These calculated values have been blurred a little, so none is exact

formula  symmetry  case  functional  remark  result
crystalline InGaZnO4, with Ga and Zn ordered in rows  -  empty Ga lattice site directly beside the Al-on-Zn substitution  approximate HSE06  Al_Zn–v_Ga(-2) can rearrange into a lower defect; Al_Zn–v_Ga can rearrange into a lower defect; v_Ga can rearrange into a lower defect  reaction energy gain for Al_Zn(+1) + v_Ga(-3) → Al_Zn–v_Ga(-2) 1.13 eV
baddeleyite (ZrO2)  -  N_O-Ta_Zr pair  approximate HSE06  -  transition level above valence band (0/-1) 4.72 eV
wurtzite GaN  P63mc  Be on Ga's site next to interstitial F  approximate HSE06  Be_Ga–F_i(+1) can rearrange into a lower defect; Be_Ga–F_i can rearrange into a lower defect; F_i can rearrange into a lower defect  stabilization energy of the pair in Be_Ga(0) + F_i(+1) → Be_Ga–F_i(+1) 1.05 eV
monoclinic HfO2  P21/c  Ba on Hf's site next to interstitial Cu  approximate HSE06  -  ε(+1/0) above the valence band maximum 0.93 eV